Neither calculated nor measured, every value below is a machine-learned model's estimate of what the named method would find. Some random noise has been added.

Result for one Sb atom in place of a host Si atom and one Zn atom in place of a host Si atom side by side in SiGe, ordered as zinc blende (the real alloy is random), surrogate HSE06 level, pair binding energy (neutral charge states, negative if unbound): about 1.24 eV.
Surrogate HSE06 puts the defect-pair binding energy (all species neutral, positive for attraction) for a complex of the S-on-O substitution and one S atom in an interstitial position at nearest-neighbour separation in rutile GeO2 at about 0.62 eV.
The relaxed separation work obtained with surrogate r2SCAN+rVV10 for a layer of Bi(0001) on a substrate of calcium hexaboride-type LaB6(111) with 6.7e14 O atoms per square centimetre sandwiched between them (remark: this method has passed no lab check, and failed one on pairs that react) is 0.5 J/m2.
As for one Ru atom in an interstitial position next to the Be-on-B substitution in BN (P63/mmc) (remark: all defects neutral), the pair binding energy with surrogate HSE06 comes out at 4.5 eV.
Density functional theory with surrogate r2SCAN puts the interfacial work of separation for a film of Sn(100) on rock salt-type ZrN(110) with 10.1 H atoms per square nanometre at the interface (remark: not checked against measurements) at about 0.4 J/m².
Applied to a single Bi atom replacing Ge as a nearest neighbour of a single Fe interstitial in SiGe, ordered as zinc blende (the real alloy is random) (remark: all defects neutral), surrogate HSE06 gives the defect-defect binding energy as 0.2 eV.
Surrogate r2SCAN | a single Ru interstitial in the interfacial region of LaB6 (relaxed from COD 2104747)/Si(111) (remark: an idealized interface) | segregation energy per atom (most stable interface position minus a position inside the semiconductor) | -1.9 eV
When an extra C atom between lattice sites located at the Si(110)/VN boundary (remark: an idealized interface) is treated with surrogate r2SCAN, the interface segregation energy is -1.5 eV.
For a single Br atom replacing O and an interstitial Au atom side by side in cuprite Cu2O, the complex binding energy (sum of the two neutral formation energies minus that of the neutral pair) expected from surrogate HSE06 is 1.4 eV.
For the S interstitial at the interface between amorphous Sn0.6Zn0.4O1.6 and Si(001) (remark: an idealized interface; a learned potential made the glass), we find the surrogate r2SCAN segregation energy to be -2.3 eV.
With the surrogate HSE06 functional, the pairwise binding energy for a single Sb atom replacing Sn immediately neighbouring the Na_i defect in SnO2 (remark: all defects neutral) works out to 0.5 eV.
Applied to the Ag(001)/WSi2(001) (molybdenum disilicide structure) junction incorporating 0.18 ML of Mg (remark: not checked against measurements), surrogate r2SCAN gives the relaxed film-substrate work of separation as 1.76 J/m².
Note that the surrogate r2SCAN dopant segregation energy (best interface site relative to the semiconductor interior, negative if the interface is preferred) for substitutional C on the Ge site at the junction of WSi2 and Ge(001) (remark: an idealized interface) is -1.3 eV.
Within the surrogate r2SCAN+rVV10 approximation, the relaxed work of adhesion for the Mg(0001)/YF3(010) (β-YF3 structure) junction incorporating Zr impurities at 7.2e14 cm⁻² (remark: this method failed a lab check: a work of adhesion's change between two substrates) takes the value 0.9 J/m2.
Note on one W atom in an interstitial position bound to a monovacancy with two Zn substituted in its first shell in Si: interstitial binding energy (relative to the existing neutral cluster and a distant neutral interstitial, positive if bound) with surrogate HSE06 is 2.85 eV.
